# ML estimates for materials that may not exist

Calculations on In₆Bi₂Te₇ (P3̄m1) with ML-r²SCAN+rVV10 (remark: without LO-TO splitting) yield a highest-frequency Γ mode without LO–TO splitting of 143 1/cm.